Task: estimate the ML-r²SCAN result for Rh$_{4}$Ru$_{6}$Si$_{5}$Ta$_{5}$ (P$\bar{1}$).
Answer: energy advantage of parallel spin alignment over the best alternative arrangement -1 meV per magnetic atom

Task: estimate the ML-r²SCAN result for Ba2MnRuN4 (P4/mmm).
Answer: energy advantage of parallel spin alignment over the best alternative arrangement -33 meV per magnetic atom

Task: estimate the ML-HSE06 result for Cu$_{2}$O$_{3}$Zn (I$\bar{4}$m2).
Answer: energy advantage of parallel spin alignment over the best alternative arrangement -38 meV per magnetic atom

Task: estimate the ML-r²SCAN result for As$_{2}$Hf$_{2}$V (P6$_{3}$/mmc).
Answer: energy advantage of parallel spin alignment over the best alternative arrangement -42 meV per magnetic atom

Q: What does ML-r²SCAN give for B$_{2}$CoRu$_{5}$Sc$_{2}$ (P4/mbm)?
A: The energy advantage of parallel spin alignment over the best alternative arrangement is -6 meV per magnetic atom.

Q: What does ML-r2SCAN+U give for MnO$_{6}$Tm$_{2}$Zr (P2$_{1}$/c) (remark: 4f moments left out)?
A: The energy advantage of parallel spin alignment over the best alternative arrangement is -4 meV per magnetic atom.

Q: What does ML-r²SCAN give for Ti8Fe7CuSn (I4/mmm)?
A: The energy advantage of parallel spin alignment over the best alternative arrangement is 2 meV per magnetic atom.

Q: What does ML-r²SCAN give for Ni$_{3}$Rh$_{3}$Sc$_{2}$ (Pmmm)?
A: The energy advantage of parallel spin alignment over the best alternative arrangement is 13 meV per magnetic atom.